Machine-learning estimates, not calculations

At the ML-r2SCAN+rVV10 level, the C40-structured NbSi2(11−21)/Rh(001) interface (remark: this method has passed no lab check, and failed one on pairs that react) shows a work of interfacial separation per unit area of 5.1 J/m2. According to ML-r2SCAN+rVV10, a SrSn(111)/HfRu(100) stack has an interface separation energy of 3.2 J/m2. According to ML-r2SCAN+rVV10, a Pt2B(0001)/LaMg3(110) stack has an interface separation energy of 3.8 J/m2. At the ML-r2SCAN+rVV10 level, Pnma PtGe(011) on Fm-3m Co2FeGa(111) shows an interface separation energy of 3.3 J/m2. At the ML-r2SCAN+rVV10 level, a Na2Se(111)/CaCd2Sb2(01-11) stack shows an interface separation energy of 0.2 J/m2. At the ML-r2SCAN+rVV10 level, a Co2Si(101)/Ta(110) stack shows an interface separation energy of 5.7 J/m2. At the ML-r2SCAN+rVV10 level, a SrHg(110)/cubic C(110) stack (remark: this method failed a lab check: work of separation) shows an interface separation energy of 1.9 J/m2. At the ML-r2SCAN+rVV10 level, a MgTi2O5(001)/BaNiO3(10-10) stack shows an interface separation energy of 0.9 J/m2. According to ML-r2SCAN+rVV10, a NbGa3(112)/Ba3SiO5(001) stack (remark: this method failed a lab check: work of separation) has an interface separation energy of 1.4 J/m2. According to ML-r2SCAN+rVV10, P63/mmc Ti(10-11) on I4/mmm RbAgO(110) (remark: this method failed a lab check: work of separation) has an interface separation energy of 2.9 J/m2. At the ML-r2SCAN+rVV10 level, P4/mbm Hf3Ge2(110) on P63/mmc Zr2InN(10-10) shows an interface separation energy of 2.1 J/m2. At the ML-r2SCAN+rVV10 level, a Fe(111)/RuAl2(001) stack (remark: this method failed a lab check: work of separation) shows an interface separation energy of 3.1 J/m2. At the ML-r2SCAN+rVV10 level, a V6C5(0001)/TaS2(0001) stack shows an interface separation energy of 1.5 J/m2. At the ML-r2SCAN+rVV10 level, the Y-ended aluminium diboride-structured YB2(11−21)/Al(001) interface (remark: this method has passed no lab check, and failed one on pairs that react) shows a work of interfacial separation per unit area of 2 J/m2. According to ML-r2SCAN+rVV10, Pm-3m NdZn(110) on F-43m AlAs(110) (remark: this method failed a lab check: work of separation) has an interface separation energy of 1.6 J/m2. At the ML-r2SCAN+rVV10 level, P63mc MoN(10-10) on Fm-3m NaCl(110) (remark: this method failed a lab check: work of separation) shows an interface separation energy of 1.2 J/m2. According to ML-r2SCAN+rVV10, a MgSe2(110)/CdTe(110) stack has an interface separation energy of 0.8 J/m2. At the ML-r2SCAN+rVV10 level, Fm-3m Pt(110) on P6/mmm LaZn5(10-10) shows an interface separation energy of 4.8 J/m2. According to ML-r2SCAN+rVV10, a Fe(111)/α-W(110) stack has an interface separation energy of 4.7 J/m2. According to ML-r2SCAN+rVV10, a NdZn(110)/Rb2PtS2(011) stack (remark: this method failed a lab check: work of separation) has an interface separation energy of 0.8 J/m2. According to ML-r2SCAN+rVV10, a NiSb(10-10)/BaWO4(112) stack (remark: this method failed a lab check: work of separation) has an interface separation energy of 0.3 J/m2. At the ML-r2SCAN+rVV10 level, Pm-3m Ni3Ge(110) on Fm-3m MgSe(100) (remark: this method failed a lab check: work of separation) shows an interface separation energy of 1.7 J/m2. According to ML-r2SCAN+rVV10, a Be(10-10)/rhombohedral Ga2O3(10-11) stack (remark: this method failed a lab check: work of separation) has an interface separation energy of 2.6 J/m2. According to ML-r2SCAN+rVV10, a rhombohedral Al2O3(01-12)/YAlO3(001) stack has an interface separation energy of 1.8 J/m2. According to ML-r2SCAN+rVV10, a LaMg3(110)/SrCuAs(0001) stack (remark: this method failed a lab check: work of separation) has an interface separation energy of 1.4 J/m2. At the ML-r2SCAN+rVV10 level, a BAs(100)/CaIr2P2(10-10) stack shows an interface separation energy of 2.1 J/m2. According to ML-r2SCAN+rVV10, a HfSe3(001)/Si3Ge(112) [diamond structure (110)] stack has an interface separation energy of 1.5 J/m2. According to ML-r2SCAN+rVV10, a ZrNi3(10-10)/Rh(100) stack has an interface separation energy of 5.1 J/m2. At the ML-r2SCAN+rVV10 level, a Cu2S(101)/perovskite CaSnO3(010) stack shows an interface separation energy of 0.8 J/m2. At the ML-r2SCAN+rVV10 level, a Ni(111)/Gd2BiO2(103) stack shows an interface separation energy of 2.1 J/m2. At the ML-r2SCAN+rVV10 level, Ccce AuSn4(001) on P42/mnm GeO2(110) (remark: this method failed a lab check: work of separation) shows an interface separation energy of 0.7 J/m2. According to ML-r2SCAN+rVV10, a TiN(100)/PrMg2(110) stack has an interface separation energy of 1.7 J/m2.